Estimates for ideal, clean interfaces

At the ML-estimated r2SCAN+rVV10 level, a P6/mmm SrPd5(0001)/Im-3m vanadium(110) junction shows a work of separation of 4.99 J/m².
At the ML-estimated r2SCAN+rVV10 level, a R32 trinickel diselenide (10-11)/I-42d cadmium silicon arsenide (101) junction (remark: this method failed a lab check: work of separation) shows a work of separation of 0.56 J/m².